Predictions of a model fitted to DFT for known or invented materials (not calculations)

When BiNiScO6 (space group P42nm, tetragonal) is calculated with ML-r²SCAN shifted to the HSE06 gap, the Δn at 589 nm is 0.4. We ran ML-r²SCAN+U shifted to the HSE06 gap on TlBaFeF6 (space group Imma) and found that its Abbe's number is 33.